Surrogate-model predictions

Task: estimate the ML-estimated r2SCAN+rVV10 result for Fm-3m PmPo(100) on C2221 Y3TaO7(010) (remark: this method failed a lab check: work of separation).
Answer: work of separation (WoS) 1 J m⁻²